Values estimated by a neural network for real and hypothetical materials (not calculations).

Calculations on BaScCuSe3 (P1) with ML-DD-r²SCANH with spin-orbit coupling yield an estimated band-gap energy of 1.59 eV.

With ML-r²SCAN, we obtain for Sr2Cu5B3I8F12 (I-4) an electron band mass of 2.07 m_e.

Calculations on LiSr<sub>2</sub>(SO<sub>4</sub>)<sub>2</sub>(OH) (P3<sub>1</sub>) with ML-r²SCAN yield an electron band mass of 0.55 m_e.

Calculations on amorphous Se<sub>71</sub>Ge<sub>19</sub>Nb<sub>10</sub> with ML-r²SCAN+rVV10 (remark: a learned potential made the glass) yield an E-modulus of 16.0 GPa.

With ML-r²SCAN, we obtain for CoPt<sub>2</sub>Cu (R-3m) an ω<sub>p</sub> of 6.95 eV.

Calculations on NaTaTeO<sub>6</sub> (Imma) with ML-r²SCAN yield a hole effective mass of 2.48 m_e.

Calculations on Sr<sub>3</sub>Cu<sub>2</sub>Br<sub>8</sub> (C2/m) with ML-r²SCAN+rVV10 yield a hole effective mass of 11.7 m_e.

With ML-r²SCAN+D4, we obtain for cubic ErH₂(210) surface (F4̄3m, no. 216) a specific surface energy of 1.34 J m⁻².